# Learned estimates of DFT results for materials that may not exist (not first-principles results)

Hf2CCl2 [P-3m1] by ML-r2SCAN+D4 => elastic shear modulus 30.4 GPa